# Estimates from a network trained on simulations for real and hypothetical materials

Calculations on Hg0.125Zn0.875Se0.3125Te0.6875/In0.4375Ga0.5625As on InAs(001) with ML-HSE06 + spin-orbit coupling (remark: this method failed a lab check) yield an electron barrier from Hg<sub>0.125</sub>Zn<sub>0.875</sub>Se<sub>0.3125</sub>Te<sub>0.6875</sub> into In<sub>0.4375</sub>Ga<sub>0.5625</sub>As of -0.85 eV.
With ML-HSE06 + spin-orbit coupling, we obtain for Si0.34375Ge0.65625/Si0.4375Ge0.5625 on Si0.6875Ge0.3125(001) (remark: this method failed a lab check) an electron barrier from Si<sub>0.34375</sub>Ge<sub>0.65625</sub> into Si<sub>0.4375</sub>Ge<sub>0.5625</sub> of -0.03 eV.
With ML-HSE06 + spin-orbit coupling, we obtain for AlP/AlAs0.1875P0.25Sb0.5625 on GaSb(110) (remark: this method failed a lab check) an electron barrier from AlP into AlAs<sub>0.1875</sub>P<sub>0.25</sub>Sb<sub>0.5625</sub> of 0.66 eV.
With ML-HSE06 + spin-orbit coupling, we obtain for the interface of AlAs<sub>1−x</sub>Sb<sub>x</sub> (x = 0.5625) with In<sub>x</sub>Al<sub>1−x</sub>As (x = 0.25), pseudomorphic on InP(001) (remark: this method failed a lab check) an electron barrier from AlAs<sub>0.4375</sub>Sb<sub>0.5625</sub> into In<sub>0.25</sub>Al<sub>0.75</sub>As of -0.11 eV.
With ML-HSE06 + spin-orbit coupling, we obtain for the interface of InAs with In<sub>0.5625</sub>Al<sub>0.25</sub>Ga<sub>0.1875</sub>As, pseudomorphic on InAs<sub>0.5</sub>P<sub>0.5</sub>(001) (remark: this method failed a lab check) an electron barrier from InAs into In<sub>0.5625</sub>Al<sub>0.25</sub>Ga<sub>0.1875</sub>As of 0.36 eV.
Calculations on the interface of GaSb with In<sub>0.625</sub>Al<sub>0.375</sub>As<sub>0.5</sub>Sb<sub>0.5</sub>, pseudomorphic on GaSb(001) with ML-HSE06 + spin-orbit coupling (remark: this method failed a lab check) yield an electron barrier from GaSb into In<sub>0.625</sub>Al<sub>0.375</sub>As<sub>0.5</sub>Sb<sub>0.5</sub> of -0.19 eV.
Calculations on the interface of Al<sub>x</sub>Ga<sub>1−x</sub>As (x = 0.125) with Al<sub>0.25</sub>Ga<sub>0.75</sub>As<sub>0.75</sub>Sb<sub>0.25</sub>, pseudomorphic on Al<sub>0.9375</sub>Ga<sub>0.0625</sub>As(001) with ML-HSE06 + spin-orbit coupling (remark: this method failed a lab check) yield an electron barrier from Al<sub>0.125</sub>Ga<sub>0.875</sub>As into Al<sub>0.25</sub>Ga<sub>0.75</sub>As<sub>0.75</sub>Sb<sub>0.25</sub> of 0.18 eV.
With ML-HSE06 + spin-orbit coupling, we obtain for the interface of In<sub>x</sub>Al<sub>1−x</sub>As (x = 0.125) with Al<sub>x</sub>Ga<sub>1−x</sub>As (x = 0.4375), pseudomorphic on InP(001) (remark: this method failed a lab check) an electron barrier from In<sub>0.125</sub>Al<sub>0.875</sub>As into Al<sub>0.4375</sub>Ga<sub>0.5625</sub>As of -0.05 eV.